Machine-learning estimates, not calculations

{"formula": "I-42d ZnSiAs2(110) on Fm-3m CaF2(110)", "xc": "estimated r2SCAN+rVV10", "work per unit area to separate the interface into two free surfaces [J m-2]": 0.8}
{"formula": "tetragonal NbAs(103) grown on cubic YB12(110)", "xc": "estimated r2SCAN+rVV10", "work per unit area to separate the interface into two free surfaces [J m-2]": 2.3}
{"formula": "F-43m InSb(111)A on P-3m1 SrMg2Bi2(0001)", "xc": "estimated r2SCAN+rVV10", "work per unit area to separate the interface into two free surfaces [J m-2]": 0.9}
{"formula": "trigonal MgCl2(0001) grown on hexagonal K3Bi(10-10)", "xc": "estimated r2SCAN+rVV10", "work per unit area to separate the interface into two free surfaces [J m-2]": 0.2}